Formula, Space group, System, Method, Remark, Result
SrRu(PO4)2, C2/m, -, ML-r²SCAN, -, average electron effective mass 10.9 m_e
CsBaVF6, Imma, -, ML-r2SCAN+U+rVV10, -, average electron effective mass 30 m_e
Mg2Am3Sb3O14, R-3m, -, ML-r²SCAN, -, average electron effective mass 6.8 m_e
Sr2Au6In, Cmcm, "neutral Sr vacancy, Sr-rich", ML-r²SCAN, -, formation energy E_f 3.22 eV
"amorphous SiO2/HfO2 with an oxide layer of Tl, at 10.9×10¹⁴ cations/cm²", -, -, ML-r²SCAN, a learned potential made the glass; this method failed a lab check; the HfO2 is largely crystalline, ΔVth -1.157 V
amorphous Sn0.45In0.42Ga0.13O1.72, -, -, ML-r2SCAN+rVV10, a learned potential made the glass, energy of formation from the elements -1.79 eV atom⁻¹
AgScP2O7, C2, "Ag vacancy (V_Ag) diffusion, ion charge: 2, path: the easiest", ML-HSE06 on a learned potential's paths, -, barrier height for migration 0.70 eV
Ni6PtAg5, Cmmm, -, ML-r²SCAN, -, heat of formation 0.16 eV atom⁻¹
amorphous La0.81Ga0.15Nb0.04O1.54, -, -, ML-r2SCAN+rVV10, a learned potential made the glass, Young's modulus 80 GPa
As4Se4 (110), P2_1/c, -, ML-r2SCAN+rVV10, -, E_surf 0.19 J/m2
B-terminated Mo2B(001)–Tl(0001) interface, -, -, ML-r2SCAN+rVV10, this method failed a lab check, W_sep 1.54 J/m2
Fr4BePo5Pd2, Pmn2_1, native Pd interstitial, ML-r2SCAN+rVV10 with HSE06 band edges, further charges may be stable, E(+/0) - E_VBM 0.24 eV
"SrBi2O4(100)/Ca4Sb2O(001) heterostructure, coincidence cell 2", -, -, ML-r2SCAN+rVV10 with HSE06 band edges, -, hole barrier from SrBi2O4 into Ca4Sb2O -2.72 eV
amorphous Ga0.13Ge0.1Te0.07Se0.7, -, -, an ML model of a learned potential, -, mass density (ρ) 4.37 g/cm3
CaTiO3, Pnma, H at an interstitial site, "an ML model of the study of a defect (r2SCAN, against HSE06's band edges)", further charges may be stable, mid-gap defect formation energy in the most favourable chemical-potential limit 0.11 eV
polar orthorhombic hafnia-type ZrO2(110)–Na(110) interface, -, -, ML-r2SCAN+rVV10 with HSE06 band edges, -, n-SBH 1.05 eV
Na2PbUS4 (100), P2/m, -, ML-r2SCAN+rVV10, -, E_vac − E_VBM 4.06 eV
calcium-ferrite-type CaCr2O4 (121), -, -, ML-r2SCAN+U, -, E_surf 1.84 J/m2
Be5In2Se8, C2, -, ML-HSE06, -, estimated bandgap 2.69 eV
AgInTeS (010), Cc, from the bulk band edges, ML-r2SCAN+rVV10, -, E_vac − E_VBM 5.49 eV
Mg2La3Nb3O14, C2, -, ML-r²SCAN, -, heat of formation -3.33 eV atom⁻¹
Ba6Si3Te2O18, Immm, -, ML-r²SCAN, -, shear modulus G 40.1 GPa
Ba2Sm3Si2O8F5, Pba2, -, ML-r²SCAN, -, total (electronic + ionic) dielectric constant 11.6
PtSe (010), Pnma, -, ML-r²SCAN, -, E_surf 0.67 J/m2
CdMg2O3 (100), P2_1/c, -, ML-r2SCAN+U+rVV10, -, E_surf 1.16 J/m2
Zr3TiTe2, P4mm, -, ML-r²SCAN, -, ħω_p 2.56 eV
Ba4Cd2Sn9O24, C2/m, temperature: 300, ML-r²SCAN, -, "isotopically pure average lattice thermal conductivity at 300 K (r2SCAN, BTE) 4.7 W m⁻¹ K⁻¹"
Y4MnReB12, Imm2, -, ML-r²SCAN, -, room-temperature resistivity 47 μΩ-cm
InAl3Te6 (011), P1, -, ML-r2SCAN+rVV10, -, E_surf 0.47 J/m2
KCaZr4Zn9Pt2, P6/m, -, ML-r²SCAN, -, ħω_p 2.49 eV
Zn4TeS3, I-42m, -, "ML-r2SCAN, quasi-harmonic to first order", -, average linear CTE at 300 K (r2SCAN) 8.0 ppm/°C
EuMg2Bi2, P-3m1, -, ML-PBEsol+U, without LO-TO splitting, highest phonon wavenumber at q = 0 (without LO–TO splitting) 218 cm⁻¹